Surrogate-model predictions

| Formula | Theory | Remark | Work of separation [J m⁻²] |
|---|---|---|---|
| R-3 Y6WO12(01-12) on Pn-3m Ag2O(110) | ML-r2SCAN+rVV10 | - | 1.37 |
| film of Fe(110) on HfSi2(021) | ML-r2SCAN+rVV10 | - | 3.84 |
| film of Sr(001) on NiGe(011) | ML-r2SCAN+rVV10 | this method has passed no lab check, and failed one on pairs that react | 2.05 |
| film of cubic C(110) on BaGeF6(01-12) | ML-r2SCAN+rVV10 | - | 0.76 |
| film of Fe(110) on BaMoO3(100) | ML-r2SCAN+rVV10 | - | 2.83 |
| film of InGaO3(11-20) on Ga4GeO8(001) | ML-r2SCAN+rVV10 | - | 1.43 |
| film of LaZn5(11-21) on Li(110) | ML-r2SCAN+rVV10 | - | 1.66 |
| film of CoB(110) on Pt2Ge3(001) | ML-r2SCAN+rVV10 | - | 2.93 |
| film of ScPt3(111) on ScB2(0001) | ML-r2SCAN+rVV10 | - | 4.98 |
| film of LaZn5(11-21) on tetragonal GeO2(110) | ML-r2SCAN+rVV10 | this method failed a lab check: work of separation | 1.64 |
| film of Pb(111) on KBr(110) | ML-r2SCAN+rVV10 | this method failed a lab check: a work of adhesion's change between two substrates | 0.3 |
| film of NaCl(100) on Ba2ZrO4(001) | ML-r2SCAN+rVV10 | - | 0.4 |
| film of CoPt(001) on Na3Sb(10-10) | ML-r2SCAN+rVV10 | this method failed a lab check: work of separation | 1.69 |
| film of La(001) on PdSi(011) | ML-r2SCAN+rVV10 | this method has passed no lab check, and failed one on pairs that react | 3.01 |
| film of PtGe2(010) on Cr3Si(110) | ML-r2SCAN+rVV10 | - | 4.05 |
| P63/mmc Pt2B(10-10) on P63/mmc V2GaC(0001) | ML-r2SCAN+rVV10 | - | 5.24 |
| Im-3m V(100) on Pnma Ba3GeO(010) | ML-r2SCAN+rVV10 | this method failed a lab check: work of separation | 1.17 |
| film of Mo(110) on 4H-structured SiC(11−20) | ML-r2SCAN+rVV10 | this method failed its lab check | 4.11 |
| Fm-3m Co2MnSi(110) on Pnma Rb2ZnCl4(001) | ML-r2SCAN+rVV10 | this method failed a lab check: work of separation | 0.42 |
| film of Ta(111) on Al(111) | ML-r2SCAN+rVV10 | - | 4.06 |
| Ag(001) on TaN-ended TaN(11−21) (ε-TaN structure) | ML-r2SCAN+rVV10 | this method has passed no lab check, and failed one on pairs that react | 2 |
| film of CuCl(110) on CuInS2(110) | ML-r2SCAN+rVV10 | - | 0.89 |
| film of PrPt2(110) on TlF(100) | ML-r2SCAN+rVV10 | this method failed a lab check: work of separation | 1.16 |
| film of RbLuS2(10-11) on KSmS2(10-11) | ML-r2SCAN+rVV10 | - | 1.08 |